## orthorhombic strontium lanthanum manganese oxide (SrLa2Mn3O9) (Cmcm, #63)
ML-r²SCAN+U results
unscreened plasma frequency: 2.83 eV

## trigonal gallium iron silicide (Ga2FeSi7) (P-3m1, #164)
ML-DFT-r2SCAN results
unscreened plasma frequency: 2.95 eV